At the ML-HSE06 level, orthorhombic Y3Mg3Zn8 (Immm, orthorhombic) shows a predicted bandgap of 0.0 eV.
At the ML-HSE06 level, RbNa2SbSe2S2 (Pmn21) shows a predicted bandgap of 2.7 eV.
According to an ML model of an optimally tuned hybrid with spin-orbit coupling, orthorhombic K2MnRh2Se3S3 (Pnma, orthorhombic) has a predicted bandgap of 1.3 eV.
According to ML-HSE06, monoclinic PtGeO4 (P2/m, monoclinic) has a predicted bandgap of 2.0 eV.
At the ML-GW (G0W0@r2SCAN) level, orthorhombic Be2Ga5P5Te2 (Imm2, orthorhombic) shows a predicted bandgap of 1.9 eV.
At the ML-HSE06 level, orthorhombic AcAl2N3 (Cmc21, orthorhombic) shows a predicted bandgap of 3.2 eV.
According to ML-HSE06, Ca5ZrTiN6 (P-1) has a predicted bandgap of 2.4 eV.
At the ML-HSE06 level, rhombohedral LiTbO2 (R-3m, rhombohedral) (remark: 4f levels left out) shows a predicted bandgap of 5.7 eV.